Estimates for ideal, clean interfaces

According to ML-r²SCAN+rVV10, tetragonal BaTiO$_{3}$(110) grown on cubic RuSi(110) has a work of separation of 1.37 J/m².